Properties predicted by machine learning for known or invented materials (not calculations).

ML-DFT-r2SCAN predicts that monoclinic AgSn2GeTe4 (space group #15) has a ħω_p of 3.04 eV.